Surrogate-model predictions

Task: estimate the estimated r2SCAN result for Co migration by the interstitial mechanism in Sc2O3 in Ia-3 (bixbyite, charge 0).
Answer: energy barrier for diffusion (excluding formation) 0.73 eV

Q: What does ML-estimated HSE06 give for the +4 state of interstitial Fe in ZrO2 in P21/c (monoclinic)?
A: The diffusion barrier is 2.64 eV.

Q: What does ML-predicted r2SCAN give for interstitial W, q = +2 in Si (diamond-cubic)?
A: The long-range migration barrier is 1.81 eV.

Task: estimate the ML-predicted r2SCAN result for mobile interstitial Sb, q = +1 in Al2O3 in R-3c (corundum).
Answer: activation energy for migration 2.07 eV

Q: What does ML-estimated r2SCAN give for the 0 state of interstitial Ta atoms in ZnTe (zinc-blende)?
A: The migration barrier is 1.39 eV.

Q: What does ML-predicted r2SCAN give for interstitial manganese diffusion in GaSb in F-43m (zinc-blende, charge +2)?
A: The migration barrier is 0.57 eV.

Q: What does ML-predicted r2SCAN give for migration of interstitial P in Si2N2O in Cmc21 (orthorhombic, charge +3)?
A: The energy barrier for diffusion (excluding formation) is 1.47 eV.

Q: What does estimated r2SCAN give for Ge_i, q = 0 in wurtzite BeO?
A: The rate-limiting migration barrier is 0.99 eV.

Q: What does ML-predicted HSE06 give for mobile interstitial Sc with charge +3 in TiO2 (anatase)?
A: The long-range migration barrier is 1.19 eV.

Q: What does estimated r2SCAN give for Ta in interstitial configuration, q = +1 in GaP (zinc-blende)?
A: The migration barrier is 1.41 eV.

Q: What does ML-estimated r2SCAN give for vacancy-mediated P_O (V_O partner), q = -1 in SiO2 (α-quartz)?
A: The migration barrier is 4.73 eV.

Task: estimate the ML-estimated r2SCAN result for Sn on interstitial sites in the 0 charge state in CaF2 (fluorite-type).
Answer: hopping barrier for long-range diffusion 0.86 eV

Q: What does ML-estimated r2SCAN give for In_i(+3) in SiC in F-43m (3C)?
A: The migration barrier is 3.37 eV.

Q: What does ML-predicted r2SCAN give for diffusing B interstitials [-1] in LiTaO3 in R3c (rhombohedral)?
A: The diffusion barrier is 1.35 eV.

Task: estimate the ML-HSE06 result for Be interstitial, q = +2 in SnO in P4/nmm (tetragonal).
Answer: rate-limiting migration barrier 0.81 eV

Task: estimate the surrogate r2SCAN result for Ru_i in the +2 charge state in HfO2 in P21/c (monoclinic).
Answer: migration barrier 3.81 eV

Task: estimate the ML-HSE06 result for Cl_N–V_N pair, q = +1 in AlN in P63mc (wurtzite).
Answer: long-range migration barrier 5.15 eV

Task: estimate the surrogate r2SCAN result for mobile interstitial Pt with charge +2 in CdTe (zinc-blende).
Answer: activation energy for migration 0.94 eV

Q: What does estimated r2SCAN give for interstitial Sn diffusion in La2O3 in P-3m1 (hexagonal, charge +2)?
A: The activation energy for migration is 1.43 eV.

Task: estimate the ML-estimated r2SCAN result for the +3 state of Lu(i) in orthorhombic YF3.
Answer: migration enthalpy 2.04 eV

Task: estimate the estimated r2SCAN result for N-site Al with an adjacent N vacancy in rock-salt TiN.
Answer: migration enthalpy 3.88 eV

Q: What does estimated r2SCAN give for the I interstitial, q = -1 in BN (hexagonal)?
A: The hopping barrier for long-range diffusion is 0.39 eV.

Q: What does ML-estimated r2SCAN give for the +1 state of interstitial Te in ZnSe (zinc-blende)?
A: The migration barrier is 0.72 eV.

Q: What does ML-predicted r2SCAN give for C_O–V_O pair, q = +2 in In2O3 in Ia-3 (bixbyite)?
A: The migration barrier is 1.79 eV.